Surrogate-model predictions

## Si2N2O (Cmc21), P on the N site paired with Se on the O site
surrogate HSE06 results
remark: shallow levels aren't counted
transition level above valence band (+2/+1): 0.95 eV

## wurtzite ZnO, nearest-neighbour pair of the Hf_Zn substitutional defect and the P-on-O substitution
ML-estimated HSE06 results
remark: shallow levels aren't counted
transition level for +2/+1 relative to the VBM: 0.45 eV

## bixbyite Y2O3, substitutional As on the Y site next to one In atom in place of a host Y atom
ML-estimated HSE06 results
remark: shallow levels aren't counted
ε(-2/-3) − E_V: 5.29 eV

## wurtzite GaN, Hf atom occupying a Ga site beside Fe at a Ga site
ML-predicted HSE06 results
remark: shallow levels aren't counted
location of ε(+1/0) above the valence band edge: 2.14 eV

## baddeleyite-type HfO2, beryllium substituting for hafnium next to an extra, interstitial hydrogen atom
ML-estimated HSE06 results
remark: shallow levels aren't counted
thermodynamic -1/-3 level above the valence band: 4.82 eV

## bixbyite In2O3, La atom occupying an In site beside substitutional Ca on the In sublattice
ML-HSE06 results
remark: shallow levels aren't counted
0/-1 thermodynamic level (from VBM): 0.91 eV

## HfZrO4 (Pc), F on O's site next to Li on Zr's site, an ordered alloy
ML-HSE06 results
remark: shallow levels aren't counted
(0/-2) level measured from the valence band maximum: 1.47 eV

## alpha-quartz SiO2 (P3221), Sn on Si's site next to Sn on Si's site
surrogate HSE06 results
remark: shallow levels aren't counted
position of the -1/-2 level above the VBM: 6.69 eV